ML-r2SCAN meta-GGA gives Zr₇ScAl₄Ag₃Ir₃ (space group P4/mmm, tetragonal) a shear elastic modulus of 56 GPa.